## Al2ZnV (space group I-4m2)
ML-r²SCAN results
atomization energy per atom: 3.56 eV per atom

## ScWOs (space group Imma)
ML-r2SCAN+rVV10 results
atomization energy per atom: 7.22 eV per atom

## ordered Cs3.5Li3.5Ga7As0.5P1.5Pt (space group P-1)
ML-r²SCAN results
atomization energy per atom: 2.79 eV per atom

## SnFe10Ga4AlGe3 (space group P3m1)
ML-r²SCAN results
atomization energy per atom: 4.02 eV per atom

## GeB4O8 (space group P-1)
ML-r²SCAN results
atomization energy per atom: 6.31 eV per atom

## Sr6Sb2AsPd6 (space group P-3m1)
ML-r2SCAN+rVV10 results
atomization energy per atom: 3.99 eV per atom

## Zr4Mo3Pt2PbN4 (space group Ima2)
ML-r²SCAN results
atomization energy per atom: 6.31 eV per atom

## ordered Mg0.5Hg0.5SiN2 (space group I-4)
ML-r²SCAN results
atomization energy per atom: 4.67 eV per atom